Values estimated by a neural network for known or invented materials.

ML-r2SCAN+rVV10 run on YSc2KCl6 (space group I-42m) finished: ΔE_f = -2.22 eV atom⁻¹
an ML model of a dielectric-dependent hybrid+SOC run on AgTa0.5Nb0.5O3/AgNbO3, pseudomorphic on GdScO3(001) (remark: this method failed a lab check) finished: conduction-band offset (AgNbO3 minus AgTa0.5Nb0.5O3) = -0.33 eV